Estimated by a model fitted to DFT

{"compound": "ZnSnP2(110) [I-42d] covered by YPtSb(110) [F-43m]", "method": "ML-r²SCAN+rVV10", "separation work [J m-2]": 1.39}